Estimates, from a fitted model

compound | ML-estimated formation enthalpy [eV atom⁻¹]
PdAl2Mg: -0.55
Zr0.5Ti0.5S2: -1.59
Li2MnSnF8: -2.91
SmO2: -3.27
LiCaPS4: -1.27
Sm9Ti: -0.06
NaBI4: -0.55
Ga6Cl4O2: -1.31
Ba0.2Ca0.8Si2: -0.40
Ba5Yb8Mg4O21: -3.42
NdB2: -0.59
Tm2CaO4: -3.75
SiMo: -0.42
tetragonal selenium disulfide (P42/mbc): 0.01
Al3TiRb2F15: -3.65
FeCl: -0.83
cesium tetrafluoroberyllate: -3.32
Pr0.05Sm0.95CoO2.982: -2.61
Au2CaF8: -1.95
Li(AgO)2: -0.72
CrO: -1.94
Cr2Dy: 0.08
BaBr2H4S2: -1.00
EuRb3Si6O15: -3.05
Sc9S2: -0.82
ZrLi: 0.02
Al2Na: -0.03
YbAsSe4: -0.81
SrLiN: -0.60
Fe2Mn: -0.02
InS4Ta: -0.90
Rb0.8Li0.2Ru4O8: -1.24